Estimates from a network trained on simulations for possibly hypothetical materials (not simulated directly).

When CuAu(101) on ScN(001) (rock salt structure) is calculated with ML-r²SCAN+rVV10 with HSE06 band edges, the E_c − E_F at the interface is 0.00 eV.
We ran ML-r²SCAN+rVV10 with HSE06 band edges on Pt(001) on a LaAlO3(10−10) substrate and found that its E_c − E_F at the interface is 2.77 eV.